C5H13KN2O9P2 (space group P-1)
functional: ML-r²SCAN and r²SCAN+rVV10
ε∞: 2.44

BeHf4Sb2O12 (space group Pc)
functional: ML-r²SCAN+U
hole eff. mass: 2.67 m_0

orthorhombic InVO4 (011) contacted by orthorhombic Ag3Sn (001)
functional: ML-r²SCAN+rVV10 with HSE06 band edges
remark: this method failed a lab check
φBn: 1.26 eV

FO4Sn2V (space group P2_1, monoclinic), neutral Sn monovacancy (v_Sn), Sn-rich
functional: ML-r²SCAN
E_form: 2.74 eV

Bi3Lu2O2 (space group R-3m, rhombohedral), (0001) surface plane
functional: ML-RPBE
RPBE Ead(CO): -0.07 eV

Cl2I2Ta (space group Immm, orthorhombic), H in an interstitial position (H_i)
functional: ML-r²SCAN+rVV10 with HSE06 band edges
remark: further charges may be stable
trap level Et − Ev (0/+1): 1.13 eV

MnRu6Ti5 (space group Immm, orthorhombic)
functional: ML-r²SCAN
plasma energy ħω_p: 3.77 eV

Sr0.6Ba0.4O/GaN
functional: ML-r²SCAN with hybrid band edges
remark: a learned potential made the glass; this method failed a lab check
conduction band offset (insulator relative to the semiconductor): 0.82 eV

LaPt2Si2 (space group I4/mmm, tetragonal)
functional: ML-r²SCAN
unscreened plasma frequency ωp from the r²SCAN functional: 5.14 eV

amorphous Y0.6Al0.4O1.5 on Ge
functional: ML-r²SCAN with hybrid band edges
remark: a learned potential made the glass; this method failed a lab check
conduction band offset (insulator relative to the semiconductor): 2.76 eV

O10Os3Pb2Ta2 (space group I23, cubic)
functional: ML-r²SCAN
incompressibility: 145 GPa

Be24Fe4Sb5As15 (space group I4/mmm)
functional: ML-r²SCAN
remark: without LO-TO splitting
highest optical phonon frequency at Γ: 594 cm^-1